Nb$_4$W$_3$Mo$_2$ (#164) | ML-r²SCAN | reflectance (450 nm) 56 %